Surrogate-model predictions

Pm-3m UO3(100) on I-4 ZnAl2Te4(100); surrogate r2SCAN+rVV10; work of separation 0.7 J/m²